Estimates from a network trained on simulations (not calculations).

Formula	Symmetry	Case	Method	Remark	Result
rhombohedral RbYTeSe	No. 160	-	ML-r²SCAN+rVV10, without spin-orbit coupling, averaged at 300 K, over all directions	-	avg. m_h* 0.58 m0
La6TiAl2GeTe14	R3c	interstitial H	an ML model of the study of a defect (r²SCAN+rVV10, against HSE06's band edges)	further charges may be stable	defect formation energy at mid-gap under the most favorable growth conditions 1.12 eV
TiCo6As4	P-6m2	-	ML-r²SCAN	-	G 76 GPa
tetragonal Cs3K3LaBiO6(101)	No. 108	from the bulk band edges	ML-HSE	-	ionisation energy 2.95 eV
tetragonal strontium trisulfide	No. 113	O-on-S substitution (O_{S}), at the chemical potential limit most favorable to the defect	ML-r²SCAN with HSE06 band edges	further charges may be stable	defect formation energy at mid-gap 1.28 eV
hafnium nitride (100)/lead iodide monolayer junction	-	-	ML-r²SCAN+rVV10	-	W_ad (unrelaxed) 1.74 J m⁻²
melt-quenched amorphous Se0.52Al0.24S0.24	-	-	ML-r²SCAN+rVV10	a learned potential made the glass	elastic modulus (E) 21.2 GPa
orthorhombic Co2MgS3	No. 62	Mg_{i} migration, ion charge: 2, path: the easiest	ML-HSE06 on a learned potential's paths	-	migration barrier 0.57 eV
silver(111)/M′-fergusonite-type yttrium tantalate (−111)	-	-	ML-r²SCAN+rVV10 with HSE06 band edges	-	n-type Schottky barrier 1.72 eV
Hf3RhSi3	C2/m	-	ML-r²SCAN	-	bulk modulus K 177 GPa
monoclinic Ag40GeSi7O32	No. 8	-	ML-HSE	-	predicted energy band gap 1.40 eV
6H-SiC(0001) covered by scandium dodecaboride	-	-	ML-r²SCAN	-	interface energy per unit area 1.36 J m⁻²